compound  method  remark  formation energy per atom (E_form) [eV/atom]
amorphous Hf0.4Al0.36Si0.24O0.73N0.73  ML-r2SCAN+rVV10  a learned potential made the glass  -2.35
amorphous Ga31Se69  ML-r2SCAN+rVV10  a learned potential made the glass  -0.42
amorphous S49Ga28Si15As8  ML-r2SCAN+rVV10  a learned potential made the glass  -0.50
amorphous Te52Sn24Ge20Sb4  ML-r2SCAN+rVV10  a learned potential made the glass  -0.04
amorphous Al2O3-MgO-ZrO2 (molar ratio 46:33.6:20.4)  ML-r2SCAN+rVV10  a learned potential made the glass  -3.24
Co75Y16Fe9 glass  ML-r2SCAN  a learned potential made the glass  0.03
amorphous Al2O3-In2O3-ZnO-GeO2 (molar ratio 39.8:22.8:22.8:14.6)  ML-r2SCAN+rVV10  a learned potential made the glass  -2.45
amorphous B51C49  ML-r2SCAN  a learned potential made the glass  0.13
amorphous Hf63Al19Ni13Si5 oxide  ML-r2SCAN+rVV10  a learned potential made the glass  -3.44
Ir59W36Zr5 glass  ML-r2SCAN  a learned potential made the glass  -0.09
amorphous Ag75As16S9  ML-r2SCAN+rVV10  a learned potential made the glass  0.11
amorphous ZnO-SnO2-In2O3 (20.8 mol% SnO2 and 4.2 mol% In2O3, balance ZnO)  ML-r2SCAN+rVV10  a learned potential made the glass  -1.63
amorphous Te65Se14Mg13S8  ML-r2SCAN+rVV10  a learned potential made the glass  -0.14
amorphous Si0.84Hf0.16O1.19N0.54  ML-r2SCAN+rVV10  a learned potential made the glass  -2.39
amorphous C46Si54 (ρ = 2.280 g/cm³)  ML-r2SCAN+rVV10  a learned potential made the glass  0.36
amorphous HfO2-SiO2-TiO2 (molar ratio 50:46:4)  ML-r2SCAN+rVV10  a learned potential made the glass  -3.32
amorphous S80Se12Zn8  ML-r2SCAN+rVV10  a learned potential made the glass  -0.01
amorphous Nb2O5-La2O3 (molar ratio 66:34)  ML-r2SCAN+rVV10  a learned potential made the glass  -3.20
amorphous W0.5B0.39Si0.11O0.99N0.88  ML-r2SCAN+rVV10  a learned potential made the glass  -1.58
amorphous Si35Ir28Ni22Sn15 oxide  ML-r2SCAN+rVV10  a learned potential made the glass  -2.16
amorphous Te66Ga19In15  ML-r2SCAN+rVV10  a learned potential made the glass  -0.24
amorphous La0.48Al0.26Y0.26O0.77N0.49  ML-r2SCAN+rVV10  a learned potential made the glass  -2.72
Fe73P15Co12 glass  ML-r2SCAN  a learned potential made the glass  -0.06
amorphous TiO2-SiO2 (molar ratio 60:40)  ML-r2SCAN+rVV10  a learned potential made the glass  -3.13
amorphous GeO2-MgO-SiO2 (molar ratio 62:26:12)  ML-r2SCAN+rVV10  a learned potential made the glass  -2.15
amorphous Y0.8Ta0.2O1.17N0.35  ML-r2SCAN+rVV10  a learned potential made the glass  -3.22
amorphous Si0.45Te0.41Zr0.14O1.17N0.55  ML-r2SCAN+rVV10  a learned potential made the glass  -1.84
amorphous S35Sb34Ge31  ML-r2SCAN+rVV10  a learned potential made the glass  -0.05
amorphous Ir97Mg3 oxynitride with 50% N  ML-r2SCAN+rVV10  a learned potential made the glass  -0.38
amorphous Ge51Te29Sb20  ML-r2SCAN+rVV10  a learned potential made the glass  0.11
glassy tin aluminum silicon oxynitride (Al/(Sn+Al+Si) = 0.36, Si/(Sn+Al+Si) = 0.24, N/(N+O) = 0.22)  ML-r2SCAN+rVV10  a learned potential made the glass  -2.15
amorphous Mg51B35N8Ta6  ML-r2SCAN  a learned potential made the glass  -0.15